Estimates for ideal, clean interfaces

| crystal | theory | remark | work of separation W_sep [J/m²] |
|---|---|---|---|
| Cr3C2(001) deposited on CoGe2(111) | surrogate r2SCAN+rVV10 | - | 3.7 |
| In(101) deposited on K3Sb(10-10) | surrogate r2SCAN+rVV10 | this method failed a lab check: work of separation | 0.7 |
| SrHg(111) deposited on SnWO4(010) | surrogate r2SCAN+rVV10 | this method failed a lab check: work of separation | 2.1 |
| C2/c BiVO4(110) on Pnma BaBr2(101) | surrogate r2SCAN+rVV10 | - | 0.5 |
| Hf(0001) deposited on Ta(110) | surrogate r2SCAN+rVV10 | - | 4.3 |
| Ag2SiO3(001) deposited on BaS(100) | surrogate r2SCAN+rVV10 | - | 1.2 |
| CdCl2(0001) deposited on InGaO3(10-12) | surrogate r2SCAN+rVV10 | - | 0.3 |
| Fe4N(110) deposited on Ti3AlC2(0001) | surrogate r2SCAN+rVV10 | - | 4.4 |